WSi2(110) (molybdenum disilicide type) with an Y(0001) overlayer | ML-r2SCAN+rVV10 (remark: this method failed a lab check) | work of separation (WoS): 3.40 J/m2
CoCs3 (space group Pm-3m, #221), neutral cesium vacancy, Cs-rich chemical potentials | ML-r²SCAN | E_form: 0.68 eV
AgNbO3/PbTiO3 grown on LaAl0.75Ga0.25O3(001) | an ML model of a dielectric-dependent hybrid + spin-orbit coupling (remark: this method failed a lab check) | conduction band discontinuity ΔEc (positive if higher in the second layer): 0.55 eV
RhP15 (space group P-1, #2), at 300 kelvin | ML-r2SCAN+rVV10 | isotopically pure lattice thermal conductivity: 15.1 W/(m K)
CuNiZrTe3 (space group C2/m, #12), (100) face | ML-r²SCAN | work function Φ: 4.74 eV
amorphous Si40Ga31S19Se10 | ML-r2SCAN with HSE06's shift (remark: a learned potential made the glass; this method failed a lab check) | estimated E_Tauc: 1.32 eV
DyNb3MoS8 (space group P63/mmc, #194), (10-16) face | ML-r²SCAN (remark: 4f levels left out) | ionisation energy: 4.48 eV
Ca3BiN(100) covered by Ag(100) | ML-r2SCAN+rVV10 (remark: this method failed a lab check) | work of interfacial separation: 1.20 J/m2
NaTlHfF6 (space group P-31c), F vacancy | ML-r2SCAN with HSE06 band edges (remark: further charges may be stable) | (0/1-) CTL above the VBM: 5.32 eV
LaNi3Ir (space group R-3m) | ML-r²SCAN | plasma energy: 2.56 eV
La0.5Y0.5Al0.25In0.75O3/CaZrO3 grown on BaSnO3(001) | an ML model of a dielectric-dependent hybrid + spin-orbit coupling (remark: this method failed a lab check) | valence band discontinuity ΔEv (positive if higher in the first layer): 0.53 eV
CaLu3Mg4Ge8 (space group P4mm), (110) surface | ML-RPBE | *CH3 adsorption energy ΔE from RPBE: 0.52 eV
amorphous In65Ga13Sn12Zn10 oxide | ML-r²SCAN (remark: a learned potential made the glass) | εs: 15.4
Sr2VN3 (space group C2/c), Mo on V's site | ML-HSE (remark: further charges may be stable) | (1+/0) CTL above the VBM: 2.30 eV
SrCaGe(100)/Pb2ZrTiO6(110) [perovskite (100)] heterojunction | ML-r2SCAN+rVV10 with HSE06 band edges | valence band discontinuity ΔEv (positive if higher in the film): 2.95 eV
W3As4Se12 (space group P31m, #157) | ML-r²SCAN | ε∞ (r2SCAN): 11.7
amorphous Si33.6Li8.9O28.7N28.7 | ML-r²SCAN (remark: a learned potential made the glass) | εs: 6.95
La8V4Ni3B18 (space group C2221, #20) | ML-r²SCAN | bulk modulus K: 131 GPa
amorphous Si35.6La7.3O7.4N49.7 | ML-r2SCAN+rVV10 (remark: a learned potential made the glass) | mass density (ρ): 3.79 g cm⁻³
amorphous germanium-arsenic-tellurium-selenium (15 at.% Ge, 12 at.% As, 14 at.% Te and 59 at.% Se) | ML-r2SCAN with HSE06's shift (remark: a learned potential made the glass; this method failed a lab check) | estimated E_Tauc: 1.41 eV
InAs/Al0.875Ga0.125As0.8125Sb0.1875 grown on InAs(001) | ML-HSE06 + spin-orbit coupling (remark: this method failed a lab check) | valence band discontinuity ΔEv (positive if higher in the first layer): -0.01 eV
Ti3NbSn2Ru3 (space group P-1, #2) | ML-r²SCAN | plasma energy: 1.80 eV
amorphous Hf27.6B10.7O42.6N19.1 | ML-r2SCAN with HSE06's shift (remark: a learned potential made the glass; this method failed a lab check) | estimated E_Tauc: 3.88 eV
NbNi3 on In2AsP(001) | ML-r²SCAN | specific interface energy γi: 0.58 J/m2
Ta5MoMn4 (space group P4/mmm) | ML-r²SCAN | estimated energy gap: 0.00 eV
InAs(100) covered by FeP2(010) | ML-r2SCAN+rVV10 (remark: this method failed a lab check) | work of interfacial separation: 1.53 J/m2
MgBe2S3 (space group P42/ncm, #138) | ML-HSE | ε∞: 4.40
LiInAs2Se2S5 (space group P-1, #2) | ML-r2SCAN+rVV10 | static dielectric constant ε0: 9.8
Ca3TbZr12Pd2Rh6 (space group P4/mmm) | ML-r²SCAN | resistivity ρ at 300 K: 60 μΩ cm
Na2SrSn (space group Pmmn, #59) | ML-r²SCAN (remark: without LO-TO splitting) | highest phonon wavenumber at q = 0 (without LO–TO splitting): 167 cm^-1
HoFeCu3B2WO12 (space group P-1) | ML-r2SCAN+U+rVV10 (remark: 4f levels left out) | estimated energy gap: 1.78 eV
CaMn(CO3)2 (space group R-3, #148) | ML-r2SCAN+rVV10 | me*: 1.85 mₑ